Estimated by a model fitted to DFT

ML-predicted HSE06 predicts that a vacancy of Ge next to a vacancy of Ge in alpha-quartz GeO2 (space group P3121) has a binding energy (positive if they attract) (v_Ge(-2) + v_Ge(-2) → v_Ge–v_Ge(-4)) of -0.03 eV. surrogate HSE06 predicts that the nearest-neighbour pair of an interstitial Cu atom and a single Si vacancy in α-quartz SiO2 (space group P3221) has a binding energy at E_F = the valence band's top of 1.34 eV. ML-predicted HSE06 predicts that the first-neighbour pair formed by Se occupying one C site and the Mg_Si substitutional defect in 4H-SiC has a fixed-charge binding energy (q = 0) of 2.67 eV. ML-predicted HSE06 gives substitutional Hf on the Ga site next to Fe substituting for In in crystalline InGaZnO4, with Ga and Zn ordered in rows a binding energy (positive if they attract) (Fe_In(+1) + Hf_Ga(+1) → Fe_In–Hf_Ga(+2)) of -0.1 eV. estimated HSE06 gives Cl on O's site next to a vacancy of O in HfSiO4 (space group I41/amd) an energy gain upon Cl_O(-1) + v_O(0) → Cl_O–v_O(-1) of 1.25 eV. surrogate HSE06 predicts that a nearest-neighbor pair of Cd on the Al site and As on the N site in wurtzite AlN has an association energy for As_N(+1) + Cd_Al(-1) → As_N–Cd_Al(0) of 1.07 eV. ML-predicted HSE06 predicts that a complex of Ge in place of one Si atom and La on the Zr site in ZrSiO4 (space group I41/amd) has a complex binding energy with E_F at mid-gap of 0 eV. surrogate HSE06 predicts that interstitial cobalt beside a vacancy on the hafnium site in HfZrO4 (space group Pc) (an ordered alloy) has a binding energy (positive if they attract) (v_Hf(0) + Co_i(+2) → v_Hf–Co_i(+2)) of 3.18 eV. surrogate HSE06 predicts that a vacant Si site next to a Cr atom at an interstitial site in silicon has a neutral-state association energy of 2.87 eV. ML-predicted HSE06 gives Li replacing a Hf atom next to substitutional Mg on the Hf sublattice in polar orthorhombic HfO2 a binding energy with the Fermi level at the conduction band's bottom of -0.82 eV. estimated HSE06 predicts that Si occupying one B site next to Cl occupying one N site in zinc-blende BN has a neutral binding energy of 1.85 eV. ML-HSE06 predicts that the Li interstitial next to Pt substituting for C in diamond has a binding energy (positive if they attract) (Pt_C(-1) + Li_i(0) → Pt_C–Li_i(-1)) of 4.33 eV. estimated HSE06 gives a complex of substitutional iron on the gallium sublattice and substitutional rhenium on the gallium sublattice in zinc-blende GaAs a complex binding energy with E_F at the valence band's top of 0.12 eV. ML-predicted HSE06 gives a nearest-neighbor pair of a Co interstitial and Nb on the In site in bixbyite In2O3 a binding energy for Nb_In(+2) + Co_i(+1) → Nb_In–Co_i(+3) of -0.74 eV. surrogate HSE06 predicts that Li at an interstitial site and Lu occupying one Zn site side by side in zincite (ZnO) has a complex binding energy with E_F at mid-gap of -0.47 eV. surrogate HSE06 gives a nearest-neighbor pair of an extra, interstitial Li atom and a F_O substitution in beta-Ga2O3 (space group C2/m) a binding energy at E_F = the conduction band's bottom of -0.39 eV. ML-estimated HSE06 gives O on Se's site next to Ti on W's site in bulk 2H-WSe2 an energy lowering upon pairing, O_Se(0) + Ti_W(-1) → O_Se–Ti_W(-1) of 0.39 eV. ML-HSE06 gives substitutional F on the O site paired with one Ca atom in place of a host Al atom at nearest-neighbour distance in α-Al2O3 a binding energy of the +1 complex of 0.63 eV. estimated HSE06 gives a single Sn atom replacing Zn in the first coordination shell of an extra Cr atom between lattice sites in sphalerite ZnTe a charge-neutral pair binding energy of 0.34 eV. estimated HSE06 gives the nearest-neighbour configuration of the C-on-La substitution and Zn occupying one La site in hexagonal La2O3 a binding energy for C_La(+4) + Zn_La(+1) → C_La–Zn_La(+5) of 0.52 eV. ML-HSE06 predicts that one Mn atom in place of a host Sr atom as a nearest neighbour of substitutional F on the O site in tetragonal SrTiO3 has a binding energy (positive if they attract) (Fermi level at mid-gap) of -0.02 eV. ML-estimated HSE06 predicts that a Fe_Be substitution paired with In replacing a Be atom in α-BeO has a binding energy at E_F = the conduction band's bottom of -0.15 eV. ML-HSE06 gives the nearest-neighbour pair of the C_i defect and the Ca-on-Mg substitution in MgO (space group Fm-3m) a binding energy (positive if they attract) (Ca_Mg(0) + C_i(+1) → Ca_Mg–C_i(+1)) of 0.17 eV. ML-predicted HSE06 predicts that a nearest-neighbor pair of K at a Ga site and an Al atom occupying an In site in In0.5Ga0.5As, with In and Ga in alternate (001) planes (the real alloy is mostly random) has a neutral complex dissociation energy of 0.37 eV.